Estimates for ideal, clean interfaces

With ML-r2SCAN+rVV10, we obtain for orthorhombic Pd$_{3}$B(001) deposited on cubic HfC(100) a work of separation of 2.5 J/m².